Output of a DFT surrogate for real and hypothetical materials (not simulated directly):

[ML-r2SCAN with hybrid band edges] amorphous Dy0.7La0.3O1.5/tungsten disulfide monolayer (remark: a learned potential made the glass; this method failed a lab check; 4f levels left out): conduction band offset (CBO, barrier for electrons) = 3.17 eV
[ML-r2SCAN with hybrid band edges] amorphous Er0.6Si0.4O1.46N0.16/gallium nitride (remark: a learned potential made the glass; this method failed a lab check; 4f levels left out): conduction band offset (CBO, barrier for electrons) = 2.37 eV
[ML-r2SCAN with hybrid band edges] amorphous Tb0.9Lu0.1O1.5/gallium nitride (remark: a learned potential made the glass; this method failed a lab check; 4f levels left out): conduction band offset (CBO, barrier for electrons) = 1.23 eV
[ML-r2SCAN with hybrid band edges] amorphous ScInO3/molybdenum ditelluride monolayer (remark: a learned potential made the glass; this method failed a lab check): conduction band offset (CBO, barrier for electrons) = 0.50 eV
[ML-r2SCAN with hybrid band edges] amorphous Zr0.7N0.3O2.15/gallium nitride (remark: a learned potential made the glass; this method failed a lab check): conduction band offset (CBO, barrier for electrons) = 1.25 eV
[ML-r2SCAN with hybrid band edges] amorphous La0.7Sc0.3O1.5 on InAlAs2 (remark: a learned potential made the glass; this method failed a lab check): conduction band offset (CBO, barrier for electrons) = 1.89 eV
[ML-r2SCAN with hybrid band edges] amorphous Be0.5Lu0.5O0.76N0.33/germanium (remark: a learned potential made the glass; this method failed a lab check): conduction band offset (CBO, barrier for electrons) = 2.54 eV
[ML-r2SCAN with hybrid band edges] amorphous Hf2Lu2O7 on monolayer MoS2 (remark: a learned potential made the glass; this method failed a lab check): conduction band offset (CBO, barrier for electrons) = 2.98 eV
[ML-r2SCAN with hybrid band edges] amorphous Dy0.9Hf0.1O1.55/indium phosphide (remark: a learned potential made the glass; this method failed a lab check; 4f levels left out): conduction band offset (CBO, barrier for electrons) = 2.31 eV
[ML-r2SCAN with hybrid band edges] amorphous Sc0.7Al0.3O1.5 on monolayer MoTe2 (remark: a learned potential made the glass; this method failed a lab check): conduction band offset (CBO, barrier for electrons) = 2.22 eV
[ML-r2SCAN with hybrid band edges] amorphous Hf0.6Ga0.4O1.1N0.47/indium antimonide (remark: a learned potential made the glass; this method failed a lab check): conduction band offset (CBO, barrier for electrons) = 2.44 eV
[ML-r2SCAN with hybrid band edges] amorphous Ta0.7Si0.3O2.35/tungsten diselenide monolayer (remark: a learned potential made the glass; this method failed a lab check): conduction band offset (CBO, barrier for electrons) = 0.33 eV